Crystal, Theory, Remark, Ec − EF at the interface [eV]
"CuTe(001) (Pmmn) contact on Bi12SiO20(110) (I23), lattice match 2", ML-r²SCAN+rVV10 with HSE06 band edges, this method failed a lab check, 2.0